Estimates, from a fitted model

# ML-estimated Poisson's ratio; ML-estimated bulk modulus [GPa]; ML-estimated thermal conductivity [W/(m K)]; ML-estimated formation enthalpy per atom [eV/atom]
Hf₀.₀₂Zr₀.₉₈C₀.₉₁, 0.19 220 31.9 -1.07
Ba₃Ga₀.₀₇₄₆In₁.₄₁₇₉Bi₀.₄₉₇₅Te₀.₀₁, 0.26 22 0.446 -0.58
Ti₆Ta₄Nb₇N₃, 0.30 210 14.3 -0.59
Cr1.5Mo0.5GeC, 0.29 190 16.3 -0.12
TmAg2Ge2, 0.31 90 27.7 -0.38
GaH9C3, 0.29 8 2.65 -0.06
CaHgH₄, 0.28 33 2.05 -0.24
Nb₅Ge₁₃, 0.20 140 14.6 -0.32